Y-Sc-Mg compound YScMg (P4/nmm)
functional: ML-r²SCAN
plasma frequency: 2.37 eV

Ba-Rh-Al compound Ba6Rh5Al (I-43d)
functional: ML-r²SCAN
plasma frequency: 1.93 eV

Sr8MgGe2 (strontium magnesium germanide) (Immm)
functional: ML-r²SCAN
plasma frequency: 1.52 eV

Nb-Cr compound NbCr (Cmmm)
functional: ML-r²SCAN
plasma frequency: 6.01 eV